Machine-learning estimates, not calculations

{"compound": "monoclinic HfO2", "system": "interstitial Mn atom in charge state +1", "method": "ML-r2SCAN", "migration barrier [eV]": 3.05}
{"compound": "SiC", "system": "W on the Si site paired with a Si vacancy, q = -1, 4H", "method": "ML-estimated r2SCAN", "activation energy for migration [eV]": 3.99}